Neural-network predictions for possibly hypothetical materials:

At the ML-DFT (r2SCAN) level, amorphous Sb38Al33La29 oxynitride with 33% N (remark: a learned potential made the glass) shows a predicted band gap including tail states of 2.44 eV. At the ML-r2SCAN+rVV10 with HSE06 band edges level, a selenium antisite on the palladium site (Se(Pd)) in RaBe3Pd3Se6S (Cm) (Δμ at the growth limit of lowest defect ΔH_f) (remark: further charges may be stable) shows a formation energy for E_F in the middle of the band gap of 1.50 eV. According to an ML model of a learned potential, amorphous Te66Si23Ge11 has a mass density (ρ) of 4.57 g/cm3. According to an ML model of a dielectric-dependent hybrid + spin-orbit coupling, the β-AlxIn1−xGaO3 (x = 0.75)/β-Al0.5In0.25Ga1.25O3 heterojunction on β-In0.25Ga1.75O3(010) (remark: this method failed a lab check) has a conduction band offset of β-Al0.5In0.25Ga1.25O3 with respect to β-Al0.75In0.25GaO3 of -0.27 eV. At the ML-r2SCAN with HSE06 band edges level, Sc3Si5 on c-BN(110) (remark: this method failed a lab check) shows an n-type SBH of 2.71 eV. At the ML-r2SCAN on a learned potential's paths level, sulfur hopping between interstitial positions in AuS (C2/c) (path: the easiest) shows a migration barrier of 0.55 eV. According to ML-DFT (r2SCAN), MgZr5Zn6 (Immm) has a G of 44.9 GPa. At the ML-r2SCAN+rVV10 level, amorphous Fe95Ti5 oxide (remark: a learned potential made the glass) shows a formation energy of -2.07 eV atom⁻¹. At the ML-DFT (r2SCAN) level, CuScCr4S8 (F-43m) shows a G of 35.6 GPa. At the ML-DFT (r2SCAN) level, CaIrSi (Cmce) shows an intraband plasma frequency of 2.98 eV. At the ML-r2SCAN+U level, BiSPaO6 (P-31c) shows a predicted bandgap of 2.11 eV. At the ML-r2SCAN with HSE06 band edges level, Zr2Ag on a Ge(111) substrate (remark: this method failed a lab check) shows an n-type SBH of 0.47 eV.